Estimated by a model fitted to DFT

When the zinc–zirconium complex (ZnHf–ZrHf) in hafnon (HfSiO4) is calculated with ML-estimated HSE06 hybrid DFT, the complex binding energy (energy released on pairing) for Zn_{Hf}⁰ + Zr_{Hf}⁰ -> (Zn_{Hf}-Zr_{Hf})⁰ is 0.1 eV.